Surrogate-model predictions

Task: estimate the ML-r2SCAN+rVV10 result for a TbN(100) (Fm-3m)/CaS(100) (Fm-3m) junction.
Answer: work of separation 0.6 J/m2